# ML estimates for possibly hypothetical materials

Q: What does ML-r2SCAN give for Te0.53Sc0.47OxNy glass (N/(N+O) = 0.24) (remark: a learned potential made the glass)?
A: The estimated E_gap (incl. tail states) is 2.21 eV.

Q: What does ML-r²SCAN+rVV10 give for the (11-20) face of Cs4Li12Sb4TeSe (space group R-3m)?
A: The valence band maximum below the vacuum level is 2.73 eV.

Q: What does ML-r²SCAN and r²SCAN+rVV10 give for YInSe3 (space group Cmc21)?
A: The low-frequency dielectric constant is 11.6.

Task: estimate the ML-r2SCAN result for the (001) face of Mg2CuGa2 (space group C2/m).
Answer: WF 4.01 eV